Rough figures, taken from calculations and perturbed at random.

The approximate HSE06 + SOC prediction for the CBO (MgS0.9375Te0.0625 − ZnS0.5Te0.5) of a ZnS0.5Te0.5/MgS0.9375Te0.0625 heterostructure on a (001) ZnSe substrate is 0.13 eV.
For a system consisting of tetragonal CdAs2(100) grown on triclinic In4Sn3O12(001), the approximate r2SCAN+rVV10 with HSE06 band edges CBO (CdAs2 − In4Sn3O12) is about 1.1 eV.
Evaluating the E_m (3D) for Mn hopping between interstitial positions in anatase titanium(IV) oxide (charge state +3, unpaired electrons: 4) with approximate HSE06 gives about 1.13 eV.
Next is the La–La complex (La_{Hf}–La_{Hf}) in hafnium zirconate (HfZrO4) (Pc, compositionally ordered alloy) (remark: the host may rearrange around La_Hf–La_Hf(0); La_Hf–La_Hf can rearrange into a lower defect), where approximate HSE06 puts the pair binding energy for neutral pair from neutral constituents (> 0 is attractive) at about 0.28 eV.
The table lists the approximate r2SCAN pair binding energy for B_{Si}′ + Ge_{Si}^{×} ⇌ (B_{Si}–Ge_{Si})′ (> 0 is attractive) for B on Si's site next to Ge on Si's site in beta-Si3N4 (P63/m) as about 0.17 eV.
Estimated E_m (3D) for Hf hopping between interstitial positions in bixbyite scandium sesquioxide (charge state +4) (remark: In r2SCAN another form that isn't compact lies up to 0.1 eV below the one that the barrier counts from) (approximate r2SCAN): 2.76 eV.
System: Ag alloyed with Cd (T = 550 K); functional: approximate r2SCAN; GB segregation free energy: about 0.1 eV.
Approximate r2SCAN (VASP, on a learned potential's structure, coarse mesh) puts the GB segregation energy E_seg per defect for a Σ5(210) Cu grain boundary with C at interstitial sites 1 and 2 at about -1.32 eV.
Approximate r2SCAN 3D migration energy E_m (upper bound) for Mo hopping between interstitial positions in monoclinic hafnium(IV) oxide (charge state +2, unpaired electrons: 2): about 3.14 eV.
The pair binding energy for Si_{In}^{•} + F_{i}′ ⇌ (Si_{In}–F_{i})^{×} (> 0 is attractive) obtained with approximate HSE06 for the F–Si complex (F_{i}–Si_{In}) in c-diindium trioxide (remark: Si_In–F_i(0) is lower with its parts further apart; Si_In–F_i can rearrange into a lower defect; F_i can rearrange into a lower defect) is about 0.99 eV.
Approximate r2SCAN puts the lowest energy found relative to the nearest-neighbour configuration for defects 4.36 Å apart in charge state +2 for B on C's site next to F on C's site in 4H-SiC (P63mc) at about 0.5 eV.
The approximate HSE06 data give the pair binding energy for neutral pair from neutral constituents (> 0 is attractive) for the Sn–Cl complex (Sn_{Ga}–Cl_{O}) in monoclinic gallium sesquioxide as about -1.0 eV.
Based on approximate r2SCAN+rVV10 with HSE06 band edges, the VBO (SnSe2 − PtO2) for a bilayer with PtO2 on top of SnSe2 (remark: this method failed a lab check: barrier for holes) is estimated at about 1.64 eV.
Within the approximate HSE06 approximation, the ΔE_m for migration in the (0 0 1) plane for Ag migration by the interstitial mechanism in ZnO (P63mc, wurtzite, charge +1) takes the value 0.51 eV.
